Estimates, from a fitted model

For each compound: ML-estimated highest optical phonon frequency [cm⁻¹]; ML-estimated modulus of compression [gigapascals]; ML-estimated coefficient of thermal conductivity [W/(m K)]; ML-estimated modulus of elasticity [GPa]
magnesium hexafluorostannate is 631 17 6.3 60
CCdClO$_3$Rb is 1439 49 1.5 51
IrMnP is 442 190 5.7 213
La$_{0.97}$Sr$_{0.03}$CoO$_3$ [R$\bar{3}$c] is 671 150 4.7 187
IrCl2O is 754 38 4.1 48.5
Ce$_5$Si$_3$ is 279 51 1.5 74
Hf$_{10}$O$_7$ is 480 210 7.5 269
Cs1.9Na0.1O2 is 766 26 0.64 21.3
H$_{10}$Si$_{14}$ is 1758 24 11 49.8
Cd0.65Ag0.35I [F-43m] is 142 22 0.45 20.9
BaCdS$_5$Sc$_2$ is 380 66 1.4 85
Hg$_2$I$_9$K$_3$ is 176 12 0.31 13.1
RbTb3GaFe2S9 is 401 55 1.2 65
Mg2ScSb3Te8 is 233 34 0.67 48.4
NRbSTi is 742 57 3.0 72
SrCa2Ti2Mo2O13 is 927 90 2.0 112
Ba$_{0.8}$Ca$_{0.2}$Cu is 187 19 22 22.2
CaF$_4$Pd is 521 79 2.9 88
ClCu$_2$O$_6$Rb is 1171 32 1.5 46.2
Pb$_{0.4}$Sn$_{0.4}$In$_{0.2}$Se$_{0.01}$Te$_{0.99}$ [Fm$\bar{3}$m] is 44.9 39 1.2 57
O$_{11}$Pr$_2$Ti$_4$ is 838 150 2.1 185
CuFeTeO6 is 737 160 7.1 180
Cd$_{1.15}$In$_{1.7}$Sn$_{0.1425}$Pb$_{0.0075}$O$_4$ is 641 160 4.7 131
CaCoO$_3$ is 623 150 4.3 184